Predictions of a model fitted to DFT for known or invented materials (not simulated directly)

ML-HSE06 predicts that O6 Rh1 Sc3 [R-3, No. 148] has a predicted minimum vertical gap between the valence and conduction bands of 3.84 eV.
ML-HSE06 gives P on Ga's site in Ga7LaP8 [F-43m] (remark: further charges may be stable) a (0/-) acceptor level below the conduction band of 0.24 eV.
ML-r²SCAN+U predicts that Al1 Bi2 K1 Ni4 O12 [Amm2, No. 38] has a charge-current spin polarization P_j of 100 %.
ML-r²SCAN+rVV10 predicts that the cubic CdTe(110)/Td-TaIrTe4(001) interface has a shortest interatomic distance across the interface of 3.61 Å.